Learned estimates of DFT results for real and hypothetical materials (not first-principles results)

When monoclinic As1 O4 P1 (space group P21/m, monoclinic) is calculated with ML-GW (G0W0 from r2SCAN), the estimated VBM–CBM gap is 7.66 eV.